Surrogate-model predictions

With surrogate r²SCAN+rVV10, we obtain for a Pt2Si(101)/Sc2C(01-11) stack an interface separation energy of 3.02 J/m².
With surrogate r²SCAN+rVV10, we obtain for an AlAs(110)/SrN2O6(110) stack an interface separation energy of 0.69 J/m².
With surrogate r²SCAN+rVV10, we obtain for a TaIr3(100)/As2Te3(001) stack (remark: this method failed a lab check: work of separation) an interface separation energy of 3.29 J/m².
With surrogate r²SCAN+rVV10, we obtain for a PdHg(101)/AlO2H(100) stack (remark: this method failed a lab check: work of separation) an interface separation energy of 0.36 J/m².
With surrogate r²SCAN+rVV10, we obtain for a Ti3AlC2(0001)/LuIr2(111) stack an interface separation energy of 5.63 J/m².
Calculations on Ti(0001)/LiYF4(101) with surrogate r²SCAN+rVV10 (remark: this method failed a lab check: a work of adhesion's change between two substrates) yield a work of interfacial separation per unit area of 1.01 J/m².
Calculations on Bi(0001)/VSi2(0001) with surrogate r²SCAN+rVV10 (remark: this method has passed no lab check, and failed one on pairs that react) yield a work of interfacial separation per unit area of 0.99 J/m².
Calculations on an Al(111)/TiGe2(010) stack with surrogate r²SCAN+rVV10 yield an interface separation energy of 2.09 J/m².